Estimates for ideal, clean interfaces

ML-predicted r²SCAN+rVV10 run on film of NiAs(101̄0) [P6₃/mmc] on TiSe₂(0001) [P3̄m1] finished: work of separation = 0.36 J/m²
ML-predicted r²SCAN+rVV10 run on Ni(111) on Pd-ended PdCoO2(0001) (delafossite structure) (remark: this method has passed no lab check, and failed one on pairs that react) finished: work of separation = 4.75 J/m²
ML-predicted r²SCAN+rVV10 run on film of Ti₂AlN(0001) [P6₃/mmc] on Te₂O₅(001) [P2₁] (remark: this method failed a lab check: work of separation) finished: work of separation = 3.98 J/m²
ML-predicted r²SCAN+rVV10 run on film of Ti₂GaC(0001) [P6₃/mmc] on TiAl₃(112) [I4/mmm] finished: work of separation = 3.95 J/m²
ML-predicted r²SCAN+rVV10 run on Al(001) on Ti-ended Ti2GaC(0001) (211 MAX structure) (remark: this method has passed no lab check, and failed one on pairs that react) finished: work of separation = 4.07 J/m²
ML-predicted r²SCAN+rVV10 run on Pbca HfO2(001) on I-42d CuBS2(101) finished: work of separation = 1.32 J/m²
ML-predicted r²SCAN+rVV10 run on film of Ti(101̄0) [P6₃/mmc] on TaO₂(100) [P4₂/mnm] finished: work of separation = 3.91 J/m²
ML-predicted r²SCAN+rVV10 run on film of Zr₂Ni(101) [I4/mcm] on Sr₄P₂O(001) [I4/mmm] (remark: this method failed a lab check: work of separation) finished: work of separation = 1.44 J/m²
ML-predicted r²SCAN+rVV10 run on P63/mmc Co(0001) on P63mc Ru7B3(11-20) finished: work of separation = 4.75 J/m²
ML-predicted r²SCAN+rVV10 run on film of Ta₃B₂(100) [P4/mbm] on RuO₂(100) [P4₂/mnm] finished: work of separation = 4.75 J/m²
ML-predicted r²SCAN+rVV10 run on film of MgSe(100) [Fm3̄m] on LaAlO₃(100) [Pm3̄m] finished: work of separation = 0.96 J/m²
ML-predicted r²SCAN+rVV10 run on P-6m2 TaN(11-20) on P63/mmc WSe2(0001) (remark: this method failed a lab check: work of separation) finished: work of separation = 1.18 J/m²
ML-predicted r²SCAN+rVV10 run on film of Pd₃Te₂(010) [Cmcm] on BaMg₂As₂(0001) [P3̄m1] (remark: this method failed a lab check: work of separation) finished: work of separation = 1.36 J/m²
ML-predicted r²SCAN+rVV10 run on film of Al(110) [Fm3̄m] on BN(110) [F4̄3m] (remark: this method failed a lab check: work of separation) finished: work of separation = 1.08 J/m²
ML-predicted r²SCAN+rVV10 run on film of Ag(100) [Fm3̄m] on ThIr₅(112̄1) [P6/mmm] finished: work of separation = 2.75 J/m²
ML-predicted r²SCAN+rVV10 run on Be(0001) on MgO(001) (rock salt structure) (remark: this method failed a lab check: a work of adhesion's change between two substrates) finished: work of separation = 0.66 J/m²
ML-predicted r²SCAN+rVV10 run on film of Bi₄Se₃(0001) [R3̄m] on ZrTe(112̄0) [P6̄m2] finished: work of separation = 0.98 J/m²
ML-predicted r²SCAN+rVV10 run on Zr(0001)/ZrO₂(110) (polar orthorhombic hafnia type) stack (remark: this method failed a lab check: a work of adhesion's change between two substrates) finished: work of separation = 2.47 J/m²
ML-predicted r²SCAN+rVV10 run on P63mc Ru7B3(0001) on R-3m YOF(0001) (remark: this method failed a lab check: work of separation) finished: work of separation = 1.01 J/m²
ML-predicted r²SCAN+rVV10 run on P-3m1 NiTe2(0001) on Fm-3m RbCl(100) (remark: this method failed a lab check: work of separation) finished: work of separation = 0.23 J/m²
ML-predicted r²SCAN+rVV10 run on film of Re(101̄0) [P6₃/mmc] on Cu₂ZnGeS₄(001) [I4̄2m] (remark: this method failed a lab check: work of separation) finished: work of separation = 1.85 J/m²
ML-predicted r²SCAN+rVV10 run on film of HfW₂(111) [Fd3̄m] on Ti₃AlC₂(0001) [P6₃/mmc] finished: work of separation = 5.66 J/m²
ML-predicted r²SCAN+rVV10 run on film of SrTl(100) [Pm3̄m] on InS(100) [Pnnm] (remark: this method failed a lab check: work of separation) finished: work of separation = 2.2 J/m²
ML-predicted r²SCAN+rVV10 run on film of Co₂MnGe(100) [Fm3̄m] on ZrN(100) [Fm3̄m] finished: work of separation = 3.12 J/m²
ML-predicted r²SCAN+rVV10 run on film of Ni₂Ge(001) [Pnma] on MoO₂(101) [P4₂/mnm] finished: work of separation = 2.34 J/m²
ML-predicted r²SCAN+rVV10 run on film of TlAgTe(100) [Pnma] on InF₃(101̄4) [R3̄c] finished: work of separation = 0.73 J/m²
ML-predicted r²SCAN+rVV10 run on film of Pt₂Ge(101̄0) [P6̄2m] on TiSi(210) [Pnma] finished: work of separation = 3.31 J/m²
ML-predicted r²SCAN+rVV10 run on Pd(001) on N-ended TaN(0001) (tungsten carbide structure) (remark: this method has passed no lab check, and failed one on pairs that react) finished: work of separation = 2.58 J/m²
ML-predicted r²SCAN+rVV10 run on film of BaPd(010) [Cmcm] on ZrB₁₂(110) [Fm3̄m] finished: work of separation = 2.1 J/m²
ML-predicted r²SCAN+rVV10 run on film of Ni₂B(211) [I4/mcm] on GaN(111)A [F4̄3m] (remark: this method failed a lab check: work of separation) finished: work of separation = 3.81 J/m²
ML-predicted r²SCAN+rVV10 run on film of Ta₂C(101̄0) [P3̄m1] on Cu₂CdSiTe₄(001) [I4̄2m] (remark: this method failed a lab check: work of separation) finished: work of separation = 2.86 J/m²
ML-predicted r²SCAN+rVV10 run on film of TaN(101̄0) [P6̄m2] on Zn₂SiO₄(213̄1) [R3̄] (remark: this method failed a lab check: work of separation) finished: work of separation = 1.03 J/m²